Machine-learning estimates, not calculations

The interstitial Mo atom in the +2 charge state in zinc-blende ZnSe was studied in ML-r2SCAN, where its long-range migration barrier equals 1.09 eV.

Within ML-r2SCAN, migration of interstitial zinc in ZrSiO4 (I41/amd) (zircon-type, charge 0) is found to have a migration enthalpy of 0.33 eV.

Interstitially diffusing Se [+2] in Y3Al5O12 (Ia-3d) (garnet) was studied in estimated r2SCAN, where its energy barrier for diffusion (excluding formation) equals 1.12 eV.

Within estimated r2SCAN, Sb(i) carrying total charge +3 in θ-Al2O3 is found to have a rate-limiting migration barrier of 1.32 eV.

Within ML-estimated HSE06, the Sr_Ge–V_Ge complex [-4] in germanium is found to have a hopping barrier for long-range diffusion of 2.24 eV.

Within surrogate r2SCAN, the Ge interstitial in charge state +4 in SnO2 (rutile) is found to have a migration barrier of 0.51 eV.

F_S with a neighbouring V_S, q = +3 in ZnS (F-43m) (zinc-blende) was studied in ML-r2SCAN, where its hopping barrier for long-range diffusion equals 1.6 eV.

Zr in interstitial configuration carrying total charge 0 in GaAs (zinc-blende) was studied in estimated r2SCAN, where its migration barrier equals 1.54 eV.

Within ML-predicted HSE06, Cr(i)^+3 in Si2N2O (orthorhombic) is found to have a diffusion barrier of 0.73 eV.

The +2 state of W in interstitial configuration in SiC (4H) was studied in surrogate HSE06, where its diffusion barrier equals 2.87 eV.

The interstitial Co atom in the +3 charge state in monoclinic ZrO2 was studied in surrogate HSE06, where its rate-limiting migration barrier equals 3.11 eV.

Cr in interstitial configuration in charge state +3 in In0.5Ga0.5As, with In and Ga in alternate (001) planes (the real alloy is mostly random) was studied in estimated HSE06, where its migration barrier equals 1.03 eV.

Within estimated r2SCAN, Sr_Ni bound to a nearest-neighbour Ni vacancy in NiSi (orthorhombic) is found to have a migration enthalpy of 2.71 eV.

The Ti interstitial [0] in HfSiO4 (I41/amd) (zircon-type) was studied in ML-estimated r2SCAN, where its migration energy equals 0.68 eV.

Within estimated r2SCAN, He migration by the interstitial mechanism in InP (F-43m) (zinc-blende, charge 0) is found to have a migration barrier of 0.77 eV.

Se_i in charge state +2 in Ga2O3 (β-phase) was studied in estimated r2SCAN, where its long-range migration barrier equals 0.65 eV.

Zn_int carrying total charge 0 in β-Si3N4 was studied in ML-estimated r2SCAN, where its hopping barrier for long-range diffusion equals 0.14 eV.

Sb on interstitial sites with charge -1 in CdTe (zinc-blende) was studied in estimated r2SCAN, where its long-range migration barrier equals 0.65 eV.

Interstitially diffusing Pt in the 0 charge state in rutile GeO2 was studied in ML-predicted r2SCAN, where its migration energy equals 0.8 eV.

Within surrogate HSE06, vacancy-mediated W_Be (V_Be partner) carrying total charge -2 in BeO (P63mc) (wurtzite) is found to have an energy barrier for diffusion (excluding formation) of 2.57 eV.

Within surrogate HSE06, the Pt interstitial [+1] in litharge-type SnO is found to have a hopping barrier for long-range diffusion of 0.82 eV.

N in interstitial configuration in charge state -1 in GaP (zinc-blende) was studied in ML-estimated r2SCAN, where its long-range migration barrier equals 1.48 eV.

Sn_int, q = +4 in rhombohedral LiTaO3 was studied in ML-predicted r2SCAN, where its migration barrier equals 2.86 eV.

Diffusing Ti interstitials in charge state +1 in wurtzite ZnO was studied in ML-estimated r2SCAN, where its kinetic barrier to long-range diffusion equals 1 eV.

Within estimated HSE06, Al-site Ag with an adjacent Al vacancy with charge -5 in AlAs (F-43m) (zinc-blende) is found to have a migration energy of 1.82 eV.

Interstitial Fe diffusion in Cu2O (Pn-3m) (cuprite, charge 0) was studied in ML-estimated HSE06, where its migration barrier equals 0.35 eV.